Machine-learning estimates, not calculations

| Formula | Theory | Remark | Ideal work of separation [J m-2] |
|---|---|---|---|
| ZrAl3(101) grown on SrHg(100) | surrogate r2SCAN+rVV10 | - | 1.95 |
| CoPt(001) grown on Na3AgO2(001) | surrogate r2SCAN+rVV10 | this method failed a lab check: work of separation | 0.72 |